{"formula": "Fd-3m LiGa(100) on C2/c Y2SiO5(10-1)", "xc": "ML-r2SCAN+rVV10 with HSE06 band edges", "remark": "this method failed a lab check", "n-type barrier height [eV]": 1.66}
{"formula": "R-3m Bi4Se3(0001) on P-3m1 CaZn2As2(0001)", "xc": "ML-r2SCAN+rVV10 with HSE06 band edges", "remark": "this method failed a lab check", "n-type barrier height [eV]": 1.22}
{"formula": "tetragonal Ga2Te5(121) with a tetragonal TiAlN2(001) [rock salt (100)] overlayer", "xc": "ML-r2SCAN+rVV10 with HSE06 band edges", "remark": "this method failed a lab check", "n-type barrier height [eV]": 0.53}
{"formula": "P63/mmc Zn(0001) on Pmc21 AlInN2(110) [wurtzite (10-10)]", "xc": "ML-r2SCAN+rVV10 with HSE06 band edges", "remark": "this method failed a lab check", "n-type barrier height [eV]": 0.42}
{"formula": "orthorhombic InS(100) with a perovskite Ti3AlC(100) overlayer", "xc": "ML-r2SCAN+rVV10 with HSE06 band edges", "remark": "this method failed a lab check", "n-type barrier height [eV]": 0.17}
{"formula": "cubic Li3Sb(100) with a trigonal PtSe2(0001) overlayer, lattice match 3", "xc": "ML-r2SCAN+rVV10 with HSE06 band edges", "remark": "this method failed a lab check", "n-type barrier height [eV]": 1.24}
{"formula": "cubic Li2S(111) with a fcc Pt(111) overlayer", "xc": "ML-r2SCAN+rVV10 with HSE06 band edges", "remark": "this method failed a lab check", "n-type barrier height [eV]": 2.08}
{"formula": "trirutile ZnSb2O6(100) with a cubic LuPd(100) overlayer", "xc": "ML-r2SCAN+rVV10 with HSE06 band edges", "remark": "this method failed a lab check", "n-type barrier height [eV]": -0.70}